Neural-network predictions for possibly hypothetical materials

| Crystal | Space group | Case | Theory | Remark | (0/-1) acceptor level above the valence band [eV] |
|---|---|---|---|---|---|
| RbPbBiO3 | P21/m | S on O's site | ML-DFT-HSE06 | further charges may be stable | 2.75 |
| CsCaWReO<sub>8</sub> | #2 | Zr-on-W substitution (ZrW) | ML-DD-RSH-CAM | further charges may be stable | 4.11 |
| BiSc<sub>2</sub>O<sub>5</sub> | #1 | Y-on-Sc substitution (YSc) | ML-r²SCAN with HSE06 band edges | further charges may be stable | 2.30 |
| AsPO4 | P21/m | C on As's site | ML-DD-RSH-CAM | further charges may be stable | 3.58 |